Machine-learning estimates, not calculations

C2/m CuAl(11-2) on Fm-3m ZrO2(110) by surrogate r2SCAN+rVV10 (remark: this method failed a lab check: work of separation) → ideal work of separation (W_sep) 1.51 J m-2
cubic ScAuSn(110) grown on cubic AlP(110) by surrogate r2SCAN+rVV10 → ideal work of separation (W_sep) 1.46 J m-2
Cmcm CaTi2O4(001) on R-3m B(01-12) by surrogate r2SCAN+rVV10 (remark: this method failed a lab check: work of separation) → ideal work of separation (W_sep) 2.23 J m-2
Fm-3m Pt(110) on Pm-3m YbIn(111) by surrogate r2SCAN+rVV10 → ideal work of separation (W_sep) 4.04 J m-2
cubic YPd₃(111) grown on hexagonal Be(101̄0) by surrogate r2SCAN+rVV10 → ideal work of separation (W_sep) 3.37 J m-2
cubic Laves phase MgCu₂(111) grown on B2 SmRh(111) by surrogate r2SCAN+rVV10 → ideal work of separation (W_sep) 3.36 J m-2
tetragonal GeO₂(100) grown on orthorhombic BaZnF₄(010) by surrogate r2SCAN+rVV10 → ideal work of separation (W_sep) 0.83 J m-2
hexagonal HfB₂(101̄1) grown on cubic TiPtSn(110) by surrogate r2SCAN+rVV10 (remark: this method failed a lab check: work of separation) → ideal work of separation (W_sep) 3.24 J m-2